Rough figures, taken from calculations and perturbed at random

We ran approximate HSE06 on C on O's site next to Ca on Zr's site in monoclinic ZrO2 in P21/c and found that its (1-/2-) thermodynamic transition level above the valence band edge is 4.33 eV.
When the complex formed by H in an interstitial position and Hf on the Al site in theta-alumina in C2/m, #12 is calculated with approximate HSE06, the (1-/2-) thermodynamic transition level above the valence band edge is 6.56 eV.